Estimated by a model fitted to DFT

| Compound | Space group | System | Functional | Migration barrier [eV] |
|---|---|---|---|---|
| ZnTe | F-43m | Al migration by the interstitial mechanism, zinc-blende, charge +3 | estimated r2SCAN meta-GGA | 1.11 |
| Si | Fd-3m | B migration by the vacancy mechanism, diamond-cubic, on Si's site, paired with a vacancy of Si, charge -2 | estimated HSE06 hybrid DFT | 2.19 |
| zinc-blende AlAs | - | interstitial Si diffusion, q = -2 | surrogate HSE06 hybrid DFT | 1.03 |
| diamond-cubic Ge | - | interstitial Cl diffusion, q = -1 | ML-predicted r2SCAN meta-GGA | 1.14 |
| SnO | P4/nmm | Ti migration by the interstitial mechanism, tetragonal, charge 0 | ML-r2SCAN meta-GGA | 1.02 |
| C54 TiSi2 | - | Nb–vacancy pair moving on the Si sublattice | ML-predicted r2SCAN meta-GGA | 1.52 |
| polar orthorhombic HfO2 | - | Y–vacancy pair moving on the Hf sublattice, q = -5 | ML-r2SCAN meta-GGA | 2.77 |
| rock-salt ZrN | - | Pt–vacancy pair moving on the Zr sublattice | ML-r2SCAN meta-GGA | 3.68 |
| Ti | P63/mmc | Br migration by the vacancy mechanism, hcp, on Ti's site, paired with a vacancy of Ti | ML-predicted r2SCAN meta-GGA | 0.92 |
| fluorite-type CaF2 | - | interstitial S diffusion, q = 0 | ML-predicted r2SCAN meta-GGA | 0.63 |
| anatase TiO2 | - | As–vacancy pair moving on the O sublattice, q = +1 | estimated r2SCAN meta-GGA | 2.29 |
| θ-Al2O3 | - | interstitial Co diffusion, q = +3 | estimated r2SCAN meta-GGA | 1.33 |